Output of a DFT surrogate for real and hypothetical materials.

ML-r2SCAN with HSE06 band edges gives Ti2Pd3 on GaN(000-1) (remark: this method failed a lab check) an n-type Schottky barrier of 0.85 eV.